Estimates for ideal, clean interfaces

hexagonal Pt2Ge(11-21) on tetragonal TiAl(101); ML-predicted r²SCAN+rVV10; work of separation 4 J/m²
tetragonal BaO2(001) on tetragonal Ga2AsP(112) [zincblende (110)]; ML-predicted r²SCAN+rVV10; work of separation 0.45 J/m²
α2-Ti3Al(0001) on cubic Si(111); ML-predicted r²SCAN+rVV10 (remark: this method failed a lab check: work of separation); work of separation 3.61 J/m²
bcc Na(110) on orthorhombic PtSi(100); ML-predicted r²SCAN+rVV10; work of separation 1.66 J/m²
interface between Zr(0001) and B-terminated aluminium diboride-structured ScB2(0001); ML-predicted r²SCAN+rVV10 (remark: this method has passed no lab check, and failed one on pairs that react); work of separation 7.86 J/m²
orthorhombic Zn2SnO4(001) [spinel (100)] on tetragonal AgAlSe2(101); ML-predicted r²SCAN+rVV10; work of separation 0.99 J/m²
orthorhombic PtSi(100) on ilmenite-type CaSnO3(01-12); ML-predicted r²SCAN+rVV10 (remark: this method failed a lab check: work of separation); work of separation 1.7 J/m²
I4/mmm TaNi2(112) on P42/mnm NiF2(110); ML-predicted r²SCAN+rVV10 (remark: this method failed a lab check: work of separation); work of separation 1.3 J/m²